- Ni alloyed with Tl (T = 650 K): ML-DFT (r2SCAN) free energy of segregation to grain boundaries -0.97 eV
- Mo impurity in HCP Co at T = 700 K: ML-DFT (r2SCAN) free energy of segregation to grain boundaries -0.25 eV